Machine-learning estimates for materials that may not exist (not first-principles results)

compound & space group & theory & cell volume per atom [A^3/atom] \\
\hline
AuSbO$_{4}$ & Cmmm & ML-DFT-r2SCAN & 13.1 \\